ML-HSE06, on the structure from r2SCAN+U predicts that CoNa₂P₂O₇ (P4mm) has an electronic part of the relative permittivity (εel) of 2.42. ML-r2SCAN and r2SCAN+rVV10 gives La3N2Br3 (Cmcm) an electronic part of the relative permittivity (εel) of 5.05.